Machine-learning estimates, not calculations

Within ML-predicted r2SCAN+rVV10, a Ca(001) coating on B-terminated MoB2(0001) (remark: this method has passed no lab check, and failed one on pairs that react) is found to have an interfacial work of separation of 2.96 J/m2. Within ML-predicted r2SCAN+rVV10, La(0001) [P6_3/mmc] with an AuSn4(010) [Ccce] overlayer is found to have an interfacial work of separation of 2.72 J/m2. I-42d CuGaSe2(110) on Fm-3m SrF2(110) was studied in ML-predicted r2SCAN+rVV10, where its interfacial work of separation equals 0.66 J/m2. Within ML-predicted r2SCAN+rVV10, a Mg(0001) coating on WB(110) (remark: this method has passed no lab check, and failed one on pairs that react) is found to have an interfacial work of separation of 2.45 J/m2. Within ML-predicted r2SCAN+rVV10, Al(111) [Fm-3m] with a Ti2AlC(0001) [P6_3/mmc] overlayer is found to have an interfacial work of separation of 3.63 J/m2. Within ML-predicted r2SCAN+rVV10, RbO(001) [Immm] with a BaTiO3(100) [Amm2] overlayer is found to have an interfacial work of separation of 0.66 J/m2. Within ML-predicted r2SCAN+rVV10, BaMgF4(010) [Cmc2_1] with a Be(10-11) [P6_3/mmc] overlayer (remark: this method failed a lab check: work of separation) is found to have an interfacial work of separation of 0.58 J/m2. Within ML-predicted r2SCAN+rVV10, HoS(100) [Fm-3m] with a CuAu3(110) [Pm-3m] overlayer is found to have an interfacial work of separation of 2.06 J/m2.